A fitted model's guesses for real and hypothetical materials:

LaHBr2 (P63/mmc)
functional: ML-r2SCAN+rVV10
vibrational free energy (200 K): 32.9 meV/atom

SrNiTaN3 (C2/c)
functional: ML-DFT-r2SCAN
estimated least direct gap: 0.93 eV